Machine-learning estimates, not calculations

## Hf$_{3}$Si$_{2}$ (100) (P4/mbm) on top of LaVO$_{4}$ (001) (P2$_{1}$/c)
ML-estimated r2SCAN+rVV10 results
remark: this method failed a lab check: work of separation
work of separation (WoS): 2.6 J/m2

## LiTl (111) (Pm-3m) on top of SiO$_{2}$ (10-10) (P3$_{2}$21)
ML-estimated r2SCAN+rVV10 results
remark: this method failed a lab check: work of separation
work of separation (WoS): 2.5 J/m2

## NaCl (100) (Fm-3m) on top of NaI (100) (Fm-3m)
ML-estimated r2SCAN+rVV10 results
work of separation (WoS): 0.2 J/m2

## Cmmm Ta5B6(010) on P63/mcm Zr5Ge3(10-10)
ML-estimated r2SCAN+rVV10 results
work of separation (WoS): 4.5 J/m2

## Au (110) (Fm-3m) on top of OsP$_{2}$ (010) (Pnnm)
ML-estimated r2SCAN+rVV10 results
remark: this method failed a lab check: work of separation
work of separation (WoS): 2.1 J/m2

## ZnSiN$_{2}$ (010) (Pna2$_{1}$) on top of ScN (100) (Fm-3m)
ML-estimated r2SCAN+rVV10 results
work of separation (WoS): 1.3 J/m2

## YCu$_{5}$ (0001) (P6/mmm) on top of Ru (0001) (P6$_{3}$/mmc)
ML-estimated r2SCAN+rVV10 results
work of separation (WoS): 4.2 J/m2

## Pmmn Cu3Al(021) on Fd-3m LaMg2(111)
ML-estimated r2SCAN+rVV10 results
work of separation (WoS): 2.3 J/m2